Rough figures, taken from calculations and perturbed at random

compound & space group & case & functional & remark & result \\
\hline
HfSiO4 & I41/amd & Va_O-mediated Cl_O diffusion, zircon-type, 3+ charge state & approximate HSE06 hybrid DFT & - & 3D migration barrier 3.9 eV \\
HfO2 & Pca21 & C on O's site next to a vacancy of O & approximate HSE06 hybrid DFT & - & binding energy (positive if bound) for C_O[0] + Va_O[2+] -> (C_O-Va_O)[2+] 0.96 eV \\
α-quartz SiO2 & P3221 & Ge on Si's site next to interstitial O & approximate HSE06 hybrid DFT & - & (2+/1+) CTL above the VBM 0.86 eV \\
Si2N2O & Cmc21 & interstitial F diffusion, orthorhombic, 1- charge state & approximate r2SCAN meta-GGA & - & migration barrier along [0 0 1] 1.21 eV \\
NiSi2 & Fm-3m & As migration by the vacancy mechanism, fluorite-type, on Si's site, paired with a vacancy of Si & approximate r2SCAN meta-GGA & - & 3D migration barrier 1.21 eV \\
h-BN & - & Si replacing B paired with Si replacing B & approximate HSE06 hybrid DFT & - & binding energy (positive if bound) for Si_B[1+] + Si_B[1+] -> (Si_B-Si_B)[2+] -0.7 eV \\
monoclinic Ga2O3 & - & Ti replacing Ga paired with an O self-interstitial & approximate HSE06 hybrid DFT & - & (1+/1−) CTL above the VBM 2.5 eV \\
zinc-blende InP & F-43m & C on P's site next to C on P's site & approximate HSE06 hybrid DFT & - & binding energy (positive if bound) for C_P[1−] + C_P[1−] -> (C_P-C_P)[2−] -0.78 eV \\
wurtzite ZnO & - & Sn replacing Zn & approximate HSE06 hybrid DFT & at or just beyond a band edge in HSE06 & (1+/0) CTL above the VBM 2.39 eV \\
4H-SiC & P63mc & Al on Si's site next to B on Si's site & approximate HSE06 hybrid DFT & - & (0/1−) CTL above the VBM 0.12 eV \\
tetragonal SnO & - & K replacing Sn paired with a vacant Sn site & approximate HSE06 hybrid DFT & - & binding energy (positive if bound) for neutral defects -0.49 eV \\
CuAu-type In0.5Ga0.5As & - & Be replacing Ga paired with a vacant In site, ordered alloy phase & approximate HSE06 hybrid DFT & Be_Ga–v_In(0) can rearrange into a lower defect; the host may rearrange around Be_Ga–v_In(0); Be_Ga–v_In can rearrange into a lower defect & (0/2−) CTL above the VBM 0.7 eV \\
wurtzite AlN & P63mc & Mg replacing Al paired with a H interstitial & approximate HSE06 hybrid DFT & - & binding energy (positive if bound) for Mg_Al[0] + H_i[1+] -> (Mg_Al-H_i)[1+] 0.52 eV \\
2H-WSe2 & P63/mmc & vacancy of Se next to interstitial H & approximate HSE06 hybrid DFT & - & binding energy (positive if bound) for Va_Se[0] + H_i[1+] -> (Va_Se-H_i)[1+] 1.29 eV \\
zinc-blende Si0.5Ge0.5 & F-43m & B replacing Ge paired with a H interstitial, ordered alloy phase & approximate HSE06 hybrid DFT & - & binding energy (positive if bound) for EF = Ev + Eg/2 0.6 eV \\
C-type Y2O3 & - & F replacing O paired with a vacant O site & approximate HSE06 hybrid DFT & F_O–v_O(-1) has rearranged away from the named sites & (0/1−) CTL above the VBM 4.4 eV \\
corundum (Al2O3) & - & C replacing Al paired with Ge replacing Al & approximate HSE06 hybrid DFT & C_Al–Ge_Al(-4) can rearrange into a lower defect; C_Al–Ge_Al(-4) has rearranged away from the named sites; the host may rearrange around C_Al–Ge_Al(-4); C_Al–Ge_Al(-4) may not be converged; the host may rearrange around C_Al(-3) & binding energy (positive if bound) for C_Al[3−] + Ge_Al[1−] -> (C_Al-Ge_Al)[4−] 1.4 eV \\
ZnGaInO4 & P2/m & Li replacing Zn paired with a vacant Ga site, ordered alloy phase & approximate HSE06 hybrid DFT & the host may rearrange around Li_Zn–v_Ga(+1); Li_Zn–v_Ga(0) can rearrange into a lower defect; Li_Zn–v_Ga can rearrange into a lower defect & (1+/0) CTL above the VBM 0.73 eV \\
wurtzite GaN & - & Cd replacing Ga paired with Mg replacing Ga & approximate HSE06 hybrid DFT & - & binding energy (positive if bound) for Cd_Ga[0] + Mg_Ga[0] -> (Cd_Ga-Mg_Ga)[0] 0.67 eV \\
diamond cubic Si & Fd-3m & Se on Si's site next to Sn on Si's site & approximate HSE06 hybrid DFT & - & binding energy (positive if bound) for Se_Si[0] + Sn_Si[0] -> (Se_Si-Sn_Si)[0] 0.3 eV \\
B1 MgO & - & Na replacing Mg paired with a vacant Mg site & approximate HSE06 hybrid DFT & - & (0/1−) CTL above the VBM 0.01 eV \\
ZnTe & F-43m & P replacing Te paired with a vacant Zn site & approximate HSE06 hybrid DFT & the host may rearrange around P_Te–v_Zn(+1); P_Te–v_Zn can rearrange into a lower defect & (1+/1−) CTL above the VBM 0.91 eV \\
In2O3 & Ia-3 & Va_In-mediated Hf_In diffusion, bixbyite, 2- charge state & approximate HSE06 hybrid DFT & - & 3D migration barrier 3.34 eV \\
monoclinic ZrO2 & P21/c & vacancy of O next to interstitial H & approximate HSE06 hybrid DFT & - & binding energy (positive if bound) for Va_O[1−] + H_i[1−] -> (Va_O-H_i)[2−] 0.31 eV \\
Co & P63/mmc & Va_Co-mediated Ta_Co diffusion, hcp & approximate r2SCAN meta-GGA & - & 3D migration barrier 0.5 eV \\
A-La2O3 & - & Al replacing La paired with Si replacing La & approximate HSE06 hybrid DFT & - & binding energy (positive if bound) for Al_La[0] + Si_La[1−] -> (Al_La-Si_La)[1−] 0.24 eV \\
2H-WS2 & P63/mmc & O replacing S paired with a vacant W site & approximate HSE06 hybrid DFT & - & binding energy (positive if bound) for O_S[0] + Va_W[0] -> (O_S-Va_W)[0] 0.51 eV \\
zinc-blende GaP & F-43m & Cd replacing Ga paired with Te replacing P & approximate HSE06 hybrid DFT & - & binding energy (positive if bound) for Cd_Ga[1−] + Te_P[1+] -> (Cd_Ga-Te_P)[0] 0.34 eV \\
wurtzite BeO & P63mc & vacant Be site paired with a vacant Be site & approximate HSE06 hybrid DFT & v_Be–v_Be can rearrange into a lower defect & binding energy (positive if bound) for Va_Be[0] + Va_Be[0] -> (Va_Be-Va_Be)[0] 0.73 eV \\
TaLiO3 & R3c & interstitial As diffusion, rhombohedral, 5+ charge state & approximate r2SCAN meta-GGA & The lowest form's or the saddle's largest moves, in the smaller cell and then in HSE06, add up to over 0.8 Å, so HSE06's value is less sure & 3D migration barrier 3.86 eV \\
diamond-cubic Ge & - & As at a substitutional site paired with an O interstitial & approximate HSE06 hybrid DFT & - & binding energy (positive if bound) for neutral defects 0.44 eV \\
HfZrO4 & Pc & C on O's site next to C on O's site, an ordered alloy & approximate HSE06 hybrid DFT & a level of C_O–C_O may be missing & (4+/2+) CTL above the VBM 2.25 eV \\